Estimates, from a fitted model

For each compound: ML-estimated band-gap energy [eV]; ML-estimated Young modulus [GPa]; ML-estimated Debye temperature [K]
La₀.₁Al₀.₉HO₂ | 7.0, 199, 730
ErAgZn₂Se₄ | 1.7, 56, 210
La0.4Y0.6H3 | 2.3, 116, 450
RhBi2IO4 (space group P4/mmm) | 1.3, 88, 230
Cs0.4Ag0.6P2Mo3O14 | 2.0, 71, 350
MgBa₂O₃ | 5.0, 99, 330
Co₄SiN₄ | 1.4, 260, 570
Mg₀.₆₂Mn₀.₃₈SnN₂ | 1.8, 247, 520
MoS₁.₇Te₀.₃ | 1.6, 92, 290
TiAg₃NaTe₄ | 1.3, 22.3, 130
Fe0.21In0.79NaO2 | 2.7, 137, 440
Ba₄CsSb₃S | 1.1, 37.1, 150
Na₀.₅Ge₀.₉Si₀.₁Pb₁.₇₅S₄ | 2.1, 40.1, 200
MnSi1.98Ge0.02 | 0.69, 291, 720
Cs₂Na₀.₃K₀.₇InCl₆ | 4.8, 25.9, 180
Na₄K₂Se₃ | 2.6, 33.4, 250
Zn₃TaCa₂N₅ | 2.4, 188, 440
Ni₃Y₆Sr₄Ge₂O₂₀ | 3.2, 172, 460
TbRbTe₄ | 0.9, 40.0, 170
Na3Sc5CuSe10 | 1.5, 67, 260
FeLaS₃O₉ | 3.4, 66, 360
Be2C0.94N0.06 | 2.3, 438, 1500
Cu₃LiTe₄Zr | 1.7, 43.8, 190
Y₁₅FeO₂₄ | 4.0, 173, 500
ZnBa₂TeO₆ | 3.7, 149, 380
MnS0.97Se0.03 | 3.0, 67, 310
Ta₃ZrMg₆BrN₁₀ | 2.5, 219, 500
Bi₂Zn₃S₆ | 1.6, 58, 230
Fe₃Se₃ClO₁₃ | 2.3, 69, 350
Cd₃S₂Te | 1.8, 45.4, 190
K0.9Rb0.1HgAs | 0.18, 41.7, 170
Si₂Te₂.₉₉Se₀.₀₁ | 1.9, 23.5, 150